{"compound": "Li₄HgNp₃O₁₂", "space_group": "P4/nbm", "method": "ML-DFT (r2SCAN)", "electron band mass [m0]": 3.0}
{"compound": "CaMgSe₂ (010) surface", "space_group": "Cmcm", "method": "ML-DFT (r2SCAN)", "adsorption energy E_ads of H at the r2SCAN level [eV]": 1.69}